Estimates, from a fitted model

# ML-estimated elastic constant c11 [gigapascals]; ML-estimated melting point [K]; ML-estimated enthalpy of formation [eV/atom]; ML-estimated Debye temperature [K]
Mo3Sb5.29Te1.71 = 180, 1486, -0.17, 290
Rb2Mn0.02Zn0.98O2 = 67, 1028, -1.56, 230
HoIr2B2Si = 330, 1987, -0.77, 340
Fe0.48Ni0.52 (space group Fm-3m) = 220, 1676, -0.05, 430
Nb0.3Zr0.7 = 130, 1781, -0.05, 180
ZnCoNi = 230, 1258, -0.15, 380
Mo3Sb6.67Te0.33 = 180, 1475, -0.10, 290
AlVSe4 = 47, 1075, -0.78, 190
LuPd2CO2 = 200, 1552, -1.53, 270
Mo0.3La0.7 = 58, 1098, 0.03, 160
potassium calcium fluoride = 110, 1409, -3.74, 420
NaH0.2Cl0.8 = 45, 874, -1.72, 320
Cd2Sn = 67, 522, -0.01, 180
Ag0.5Rb0.5F = 61, 814, -1.97, 190
TaTl2 = 120, 1175, 0.20, 160
Zn3Al2Si3O12 = 290, 1778, -2.88, 680
CoMoNb = 350, 1829, -0.12, 390
H1.95F0.05 = 2.1, 31.9, -0.01, 150
K2SBr6 = 23, 768, -0.91, 150
SrMo4W2O13 = 310, 1792, -2.21, 450
Cs2NaInI6 = 22, 725, -1.29, 110
YbIr4Al = 320, 2138, -0.60, 250
As0.9Ni0.1 = 130, 767, -0.08, 290
PrB3 = 320, 2799, -0.55, 590
CsLiO = 60, 913, -1.59, 200
YS4V (space group I4_1/amd) = 100, 1493, -1.42, 290
Nb1.05Cr1.95 = 320, 2075, -0.02, 450
B2GeMo5 = 460, 2367, -0.36, 480
Ge3Rh7 = 290, 1598, -0.43, 330
Ti0.11V0.89 = 220, 1952, -0.05, 380
GaAs2 = 90, 1054, -0.28, 280
Ni0.8Au0.2 = 240, 1513, 0.00, 340